Estimates for ideal, clean interfaces

Compound; Method; Remark; Interfacial work of separation [J/m²]
SrMg2N2(0001)/SiSe2(010); surrogate r²SCAN+rVV10; -; 0.28
I41/amd Sn(100) on P63/mmc Ta2AlC(0001); surrogate r²SCAN+rVV10; -; 3.28
ScNi2(111)/Sb(0001); surrogate r²SCAN+rVV10; -; 2.13
HfB2(10-11)/CoSi(110); surrogate r²SCAN+rVV10; -; 3.21
hexagonal ZnS(0001)A/MgBr2(0001); surrogate r²SCAN+rVV10; -; 0.13
AgGaS2(101)/Sr2Nb2O7(010); surrogate r²SCAN+rVV10; -; 0.47
TaC(100)/V3Sb(110); surrogate r²SCAN+rVV10; -; 4.1
CoSi2(111)/ThTe(110); surrogate r²SCAN+rVV10; -; 2.19
Co2MnSi(111)/NiS(02-21); surrogate r²SCAN+rVV10; -; 3.3
SrMg2N2(0001)/zinc-blende BN(100); surrogate r²SCAN+rVV10; -; 2.73
Pm-3m YbPd(111) on P63mc MoN(10-10); surrogate r²SCAN+rVV10; -; 2.71
Ca3SnO(110)/LaScO3(001); surrogate r²SCAN+rVV10; -; 0.86
Pm-3m HfIr3(100) on Pm-3m SrZrO3(100); surrogate r²SCAN+rVV10; this method failed a lab check: work of separation; 1.94
CoGa(110)/KHoS2(10-14); surrogate r²SCAN+rVV10; this method failed a lab check: work of separation; 1.07
CaIr2P2(10-10)/CdTe(110); surrogate r²SCAN+rVV10; -; 0.97
Cu(111)/CaAg(001); surrogate r²SCAN+rVV10; -; 2.27
tetragonal PbTiO3(100)/Y2Si2O7(010); surrogate r²SCAN+rVV10; -; 1.99
Bi2SiO5(110)/SnTe(110); surrogate r²SCAN+rVV10; -; 0.58
Ti5Si4(100)/PtGe2(101); surrogate r²SCAN+rVV10; -; 2.97
Fm-3m LaS(100) on P4/mbm Mo3B2(201); surrogate r²SCAN+rVV10; -; 1.91
Al(111) on Si-ended La2SiO5(010) (X1 oxyorthosilicate structure); surrogate r²SCAN+rVV10; this method failed a lab check: a work of adhesion's change between two substrates; 1.04
BaTe2(112)/CdCN2(01-12); surrogate r²SCAN+rVV10; -; 0.62
ZnAl2Se4(100)/NdAlO3(01-12); surrogate r²SCAN+rVV10; -; 0.77
ZnPtF6(01-12)/4H SiC(11-20); surrogate r²SCAN+rVV10; -; 2.36
TbAs(100)/Ni3Se2(01-12); surrogate r²SCAN+rVV10; -; 0.77
Cs(111)/AuZn(111); surrogate r²SCAN+rVV10; -; 1.08
Pm-3m ScPt(110) on Immm K2PtS2(001); surrogate r²SCAN+rVV10; this method failed a lab check: work of separation; 0.36
orthorhombic perovskite-structured CaTiO3(100) with an Au(111) overlayer; surrogate r²SCAN+rVV10; this method failed a lab check: a work of adhesion's change between two substrates; 0.65
TiB(101)/Pd(111); surrogate r²SCAN+rVV10; -; 5.08
ZrSiO4(110)/Cu2CdSiTe4(001); surrogate r²SCAN+rVV10; -; 0.36
WC-terminated ζ-Fe2N-structured W2C(110) with a La(111) overlayer; surrogate r²SCAN+rVV10; this method has passed no lab check, and failed one on pairs that react; 3.61
TiAlN2(001) [rock salt (100)]/ZrIr3(100); surrogate r²SCAN+rVV10; -; 3.9